Machine-learning estimates for materials that may not exist

compound  symmetry  functional  result
Mo1 O7 Sm3  P21/c  ML-r2SCAN+U shifted to the HSE06 gap  long-wavelength refractive-index anisotropy 0.078
Hf2 Mg1 Mn2  Cmmm  ML-r2SCAN  worst-axis ρ_0λ 29.2 ×10⁻¹⁶ Ω m²
CdFeNpN6  P42nm  ML-HSE06  estimated band-gap energy (incl. SOC) 1.46 eV
B2 La2 Rh5 Sb1  P4/mbm  ML-r2SCAN  worst-axis ρ_0λ 37.7 ×10⁻¹⁶ Ω m²
Au4 Ba1 Sc2 Y2  P6/mmm  ML-r2SCAN  minimum unscreened plasma frequency 1.88 eV
Co2 Ni1 Rh1 Ta1  Cmcm  ML-r2SCAN  S-wave velocity V_S 2.89 km s⁻¹
In4Se3 (tetraindium triselenide)  Pnnm  ML-r2SCAN+rVV10  estimated ∂E_g/∂(ln V) 1.33 eV
K6Zr3B4Te6Se5S4  P-1  ML-r2SCAN+rVV10 shifted to the HSE06 gap  estimated excess of the optical onset over the energy gap 0.166 eV